Machine-learning estimates, not calculations

crystal & system & functional & migration barrier [eV] \\
\hline
3C-SiC & migration of the O_Si–V_Si pair, neutral charge state & ML-estimated DFT-r2SCAN & 6.41 \\